Estimates, from a fitted model

ML-estimated band gap [electron-volts]:
R-3m InNaS0.46Se1.54 | 2.61
Bi2Se2.8S0.2 | 0.51
In2Sn3Se3 | 0.43
Cd0.36Zn0.5S0.64Se0.5 | 2.19
Zn0.3Sr0.7Ga2S4 | 3.56
GaAs0.95Sb0.05 | 1.24
SbCdO3 | 2.73
TmV2Bi0.85Sb0.15O8 | 2.60